Output of a DFT surrogate for materials that may not exist (not calculations):

According to ML-r²SCAN, a-SiO2/(Be,Ba)Ox/a-HfO2 (Be:Ba = 50:50 in the interlayer) (remark: a learned potential made the glass; this method failed a lab check; the HfO2 is largely crystalline) has a threshold-voltage change (ΔVTH) of -0.817 V. At the ML-r²SCAN level, Sr2CeFeAs2PtO10 (P-42m) shows a bulk elastic modulus of 131 GPa. According to ML-r²SCAN, amorphous lanthanum silicon titanium oxide (Si/(La+Si+Ti) = 0.34, Ti/(La+Si+Ti) = 0.09) (remark: a learned potential made the glass) has a static relative permittivity εr of 17.3. According to ML-r²SCAN, tetragonal Cu3Y2La (P4/mmm) has an E_form of -0.18 eV/atom. According to an ML model of a dielectric-dependent hybrid + SOC, β-Al0.25In0.5Ga1.25O3/β-AlIn0.25Ga0.75O3 on β-Al0.75Sc1.25O3(010) (remark: this method failed a lab check) has a VBM of β-Al0.25In0.5Ga1.25O3 relative to β-AlIn0.25Ga0.75O3 of 0.31 eV. At the ML-r²SCAN level, tetragonal AlPd9Ga2 (P4/mmm) shows a predicted bandgap of 0.00 eV. According to ML-r²SCAN, a-Se-W-Sn-Te (13 at.% W, 11 at.% Sn and 4 at.% Te, balance Se) (remark: a learned potential made the glass) has a static relative permittivity εr of 12.2. According to an ML model of a dielectric-dependent hybrid + SOC, the NaSbO3/LaScO3 heterojunction (substrate: LaAl0.75Ga0.25O3(001)) (remark: this method failed a lab check) has a CBM of LaScO3 relative to NaSbO3 of 3.32 eV. According to ML-HSE, H_{i} in tetragonal copper(I) tetrathiomolybdate (Cu2MoS4) (P-42m) (remark: further charges may be stable) has a (+1/0) CTL above the VBM of 0.92 eV. At the ML model of a learned potential level, a-Se-Si-Ga (25 at.% Si and 8 at.% Ga, balance Se) shows a mass per unit volume of 3.37 g cm⁻³. According to ML-r²SCAN+rVV10, 4H SiC(0001)A on P21/m HfTe3(001) (remark: this method failed a lab check) has a work of separation per unit area of 1.43 J/m². According to ML-r²SCAN, monoclinic WSc6N8 (P21) has a CBM effective mass of 0.55 m_e.